{"compound": "monoclinic NpCoBiAuSe2S2", "space_group": "P21", "system": "temp. 300 K", "method": "ML-r²SCAN+rVV10", "κL (isotopically pure) [W m-1 K-1]": 0.92}
{"compound": "orthorhombic Ir5Pd", "space_group": "Cmmm", "method": "ML-DFT-r2SCAN", "predicted VBM–CBM gap [eV]": 0.00}
{"compound": "I4/mcm Mo5Ge3(110)/F-43m InP(110) junction", "method": "ML-r²SCAN+rVV10", "remark": "this method failed a lab check", "ideal work of separation (W_sep) [J/m^2]": 2.30}
{"compound": "Sb2S2Se", "space_group": "R-3m", "system": "interstitial S, in the growth that favours it most", "method": "ML-r²SCAN+rVV10 with HSE06 band edges", "remark": "further charges may be stable", "formation energy with the Fermi level at midgap [eV]": 1.14}
{"compound": "S59Sb16Se15Ge10 glass", "method": "ML-r²SCAN+rVV10", "remark": "a learned potential made the glass", "tensile modulus [GPa]": 15.6}
{"compound": "SeP2", "space_group": "C2/c", "method": "ML-DFT-HSE06", "predicted VBM–CBM gap [eV]": 1.31}
{"compound": "Te38Ge34Se17In11 glass", "method": "ML-r²SCAN+rVV10", "remark": "a learned potential made the glass", "density (d) [g/cc]": 5.41}
{"compound": "orthorhombic Ge3Ru", "space_group": "Pnma", "method": "ML-DFT-r2SCAN", "intraband plasma frequency [eV]": 2.25}